Surrogate-model predictions

1. NiAl(110) on MoB2(10−14) (rhombohedral MoB2 structure): estimated r²SCAN+rVV10 (remark: this method has passed no lab check, and failed one on pairs that react) W_sep 3.23 J/m^2
2. FeP2(010) on AlN(11-20): estimated r²SCAN+rVV10 W_sep 2.07 J/m^2
3. Re(10-10) on AlB2-type YSi2(11-20): estimated r²SCAN+rVV10 W_sep 3.33 J/m^2
4. LaZn(110) on Ta6S(10-1): estimated r²SCAN+rVV10 W_sep 2.63 J/m^2
5. RuO2(101) on Tl(10-10): estimated r²SCAN+rVV10 W_sep 1.09 J/m^2
6. Mo5Si3(110) on Pd(111): estimated r²SCAN+rVV10 W_sep 4.7 J/m^2
7. HoTe(100) on MnTiO3(0001): estimated r²SCAN+rVV10 (remark: this method failed a lab check: work of separation) W_sep 1.37 J/m^2
8. YPO4(110) on Fe2O3(0001): estimated r²SCAN+rVV10 W_sep 0.77 J/m^2
9. K2SnCl6(110) on ScAlO3(100): estimated r²SCAN+rVV10 W_sep 0.5 J/m^2
10. NbSb2(10-1) on tetragonal HfO2(101): estimated r²SCAN+rVV10 (remark: this method failed a lab check: work of separation) W_sep 0.44 J/m^2
11. P6/mmm YB2(10-11) on F-43m CdTe(111)B: estimated r²SCAN+rVV10 (remark: this method failed a lab check: work of separation) W_sep 1.42 J/m^2
12. ScPtSb(100) on CrSi2(10-10): estimated r²SCAN+rVV10 W_sep 2.56 J/m^2
13. Ta3S2(010) on Si(110): estimated r²SCAN+rVV10 (remark: this method failed a lab check: work of separation) W_sep 0.85 J/m^2
14. InBO3(10-11) on Ca3VN3(100): estimated r²SCAN+rVV10 W_sep 2.14 J/m^2
15. P63/mmc La(0001) on Pnma Nb2C(100): estimated r²SCAN+rVV10 W_sep 3.13 J/m^2
16. Fe4N(110) on Sb2Te(0001): estimated r²SCAN+rVV10 W_sep 1.91 J/m^2
17. P6/mmm HfB2(10-11) on Fm-3m Pb(111): estimated r²SCAN+rVV10 W_sep 1.68 J/m^2
18. TiAl(110) on AuSn(10-10): estimated r²SCAN+rVV10 W_sep 2.25 J/m^2
19. Sn(100) on Cd(0001): estimated r²SCAN+rVV10 W_sep 0.91 J/m^2
20. FeRh(110) on Zn2SnO4(001) [spinel (100)]: estimated r²SCAN+rVV10 (remark: this method failed a lab check: work of separation) W_sep 2.24 J/m^2
21. FeAl3Si2(100) on WB(001): estimated r²SCAN+rVV10 W_sep 3.06 J/m^2
22. Al(111) on RbLaO2(0001): estimated r²SCAN+rVV10 (remark: this method failed a lab check: work of separation) W_sep 0.32 J/m^2
23. Pnma SrRuO3(100) on P6/mmm HfB2(10-11): estimated r²SCAN+rVV10 W_sep 2.77 J/m^2
24. Cu(111) on Hf2N2S(0001): estimated r²SCAN+rVV10 (remark: this method failed a lab check: work of separation) W_sep 1.74 J/m^2